Compound & Symmetry & Case & Functional & Ionization energy [eV] \\
\hline
CoLi5F8 & Cmmm, #65 & (010)-oriented surface, from the bulk band edges & ML-r2SCAN+rVV10 & 7.49 \\
FeNa2IO6 & P21/c, #14 & (011)-oriented surface, from the bulk band edges & ML-HSE06 & 6.48 \\
HfGeO4 & C2/c, #15 & (11-1)-oriented surface, from the bulk band edges & ML-HSE06 & 7.75 \\
ZnAu2O4 & P1 & (111) surface, from the bulk band edges & ML-HSE06 & 7.58 \\
CrCaP2O7 & P-1, #2 & (10-1)-oriented surface, from the bulk band edges & ML-r2SCAN+U & 5.20 \\
MoCuO4 & P2/c, #13 & (010)-oriented surface, from the bulk band edges & ML-HSE06 & 8.02 \\
UScBa2S6 & P21/c, #14 & (001)-oriented surface, from the bulk band edges & ML-r2SCAN & 4.40 \\
K4Si3IrS6O26 & P-1, #2 & (001)-oriented surface, from the bulk band edges & ML-HSE06 & 6.07 \\
SbB7O12 & P1 & (121) surface, from the bulk band edges & ML-r2SCAN & 8.07 \\
Ba2CoN2 & I4/mmm & (100) surface, from the bulk band edges & ML-r2SCAN & 2.49 \\
TiBa2OF6 & Cc, #9 & (010)-oriented surface, from the bulk band edges & ML-HSE06 & 8.73 \\
Cd2OS & Cmc21, #36 & (110)-oriented surface, from the bulk band edges & ML-HSE06 & 6.39 \\
gallosilicate bromide sodalite (Ga3Na4Si3O12Br) & - & (100)-oriented surface, from the bulk band edges & ML-HSE06 & 8.15 \\
MnGe2O6 & C2/c, #15 & (001)-oriented surface, from the bulk band edges & ML-HSE06 & 9.39 \\
MoSc6O12 & R-3, #148 & (10-11)-oriented surface, from the bulk band edges & ML-r2SCAN & 7.26 \\
Nb2Sc8Mg2SiO21 & Pmm2, #25 & (010)-oriented surface, from the bulk band edges & ML-HSE06 & 8.03 \\